Machine-learning estimates, not calculations

A Be$_\text{Ga}$-Nb$_\text{Ga}$ pair in beta-Ga$_{2}$O$_{3}$ in C2/m was studied in ML-predicted HSE06 hybrid DFT, where its binding energy of the complex (positive = bound) for Be$_\text{Ga}$′ + Nb$_\text{Ga}^{•}$ ⇌ (Be$_\text{Ga}$–Nb$_\text{Ga}$)$^{×}$ equals 0.61 eV.

Within estimated HSE06 hybrid DFT, a Na$_\text{C}$-Sc$_\text{Si}$ pair in 4H-SiC in P6$_{3}$mc is found to have a binding energy of the complex (positive = bound) for Na$_\text{C}^{•••}$ + Sc$_\text{Si}^{×}$ ⇌ (Na$_\text{C}$–Sc$_\text{Si}$)$^{•••}$ of 1.93 eV.

Within ML-HSE06 hybrid DFT, a Nb$_\text{Hf}$-Nb$_\text{Hf}$ pair in monoclinic HfO$_{2}$ is found to have a binding energy of the complex (positive = bound) for Nb$_\text{Hf}$′ + Nb$_\text{Hf}^{×}$ ⇌ (Nb$_\text{Hf}$–Nb$_\text{Hf}$)′ of 0.2 eV.

Within estimated HSE06 hybrid DFT, a B$_\text{Si}$-Zr$_\text{Si}$ pair in beta-Si$_{3}$N$_{4}$ is found to have a binding energy of the complex (positive = bound) for B$_\text{Si}$′ + Zr$_\text{Si}$′′ ⇌ (B$_\text{Si}$–Zr$_\text{Si}$)′′′ of -0.56 eV.

Within estimated HSE06 hybrid DFT, a Ba$_\text{Si}$-Se$_\text{O}$ pair in α-quartz SiO$_{2}$ is found to have a binding energy of the complex (positive = bound) for Ba$_\text{Si}^{×}$ + Se$_\text{O}^{•}$ ⇌ (Ba$_\text{Si}$–Se$_\text{O}$)$^{•}$ of 4.79 eV.

Within estimated HSE06 hybrid DFT, As on Si's site next to interstitial Mn in diamond cubic Si in Fd-3m is found to have a binding energy of the complex (positive = bound) for As$_\text{Si}^{•}$ + Mn$_\text{i}^{×}$ ⇌ (As$_\text{Si}$–Mn$_\text{i}$)$^{•}$ of 0.08 eV.

An In$_\text{Ga}$-K$_\text{Ga}$ pair in hexagonal GaN was studied in ML-predicted HSE06 hybrid DFT, where its binding energy of the complex (positive = bound) for In$_\text{Ga}^{×}$ + K$_\text{Ga}^{•}$ ⇌ (In$_\text{Ga}$–K$_\text{Ga}$)$^{•}$ equals 0.05 eV.

Re on Hf's site next to Sr on Hf's site in HfZrO4 in Pc (an ordered alloy) was studied in estimated HSE06 hybrid DFT, where its binding energy of the complex (positive = bound) for Re$_\text{Hf}$′′ + Sr$_\text{Hf}$′′ ⇌ (Re$_\text{Hf}$–Sr$_\text{Hf}$)′′′′ equals -0.37 eV.

A Ba$_\text{Zn}$-Nb$_\text{Zn}$ pair in wurtzite ZnO in P6$_{3}$mc was studied in ML-predicted HSE06 hybrid DFT, where its binding energy of the complex (positive = bound) for Ba$_\text{Zn}^{×}$ + Nb$_\text{Zn}^{••}$ ⇌ (Ba$_\text{Zn}$–Nb$_\text{Zn}$)$^{••}$ equals 0.1 eV.

An As$_\text{Al}$-Sc$_\text{Al}$ pair in theta-Al$_{2}$O$_{3}$ in C2/m was studied in estimated HSE06 hybrid DFT, where its binding energy of the complex (positive = bound) for As$_\text{Al}^{•}$ + Sc$_\text{Al}^{×}$ ⇌ (As$_\text{Al}$–Sc$_\text{Al}$)$^{•}$ equals 0.08 eV.

O on Ge's site next to Zn on Ge's site in diamond-cubic Ge in Fd-3m was studied in ML-predicted HSE06 hybrid DFT, where its binding energy of the complex (positive = bound) for E$_{F}$ at midgap equals 1.76 eV.

Interstitial Fe next to interstitial Li in wurtzite AlN in P63mc was studied in ML-HSE06 hybrid DFT, where its binding energy of the complex (positive = bound) for Fe$_\text{i}^{••}$ + Li$_\text{i}^{•}$ ⇌ (Fe$_\text{i}$–Li$_\text{i}$)$^{•••}$ equals -0.86 eV.